Estimates from a network trained on simulations for materials that may not exist (not simulated directly).

tetragonal BaO₈V₂Zr (I4̄m2), substitutional Ho impurity at the Ba site (Ho(Ba)), growth conditions giving the lowest defect formation energy by ML-r2SCAN with HSE06 band edges (remark: further charges may be stable) → defect formation energy E^f for a mid-gap Fermi level -0.7 eV
cubic BeIr₂Se₄ (Fd3̄m), substitutional N impurity at the Se site (N(Se)), growth conditions giving the lowest defect formation energy by ML-r2SCAN with HSE06 band edges (remark: further charges may be stable) → defect formation energy E^f for a mid-gap Fermi level 3.3 eV
C12H23BrO3 (P-1), O vacancy, in the growth that favours it most by ML-r2SCAN with HSE06 band edges (remark: further charges may be stable) → defect formation energy E^f for a mid-gap Fermi level 0.8 eV
orthorhombic AgBaO₄P (Pnma), substitutional Sr impurity at the Ag site (Sr(Ag)) by an ML model of the study of a defect (r2SCAN, against HSE06's band edges) (remark: further charges may be stable) → E_f(defect) at E_F = (E_V + E_C)/2 for the most favorable chemical potentials 1.6 eV